Values estimated by a neural network for materials that may not exist (not first-principles results)

Q: What does ML-r2SCAN meta-GGA give for CsNF4 [C2]?
A: The vibrational free energy (200 K) is 21.2 meV/atom.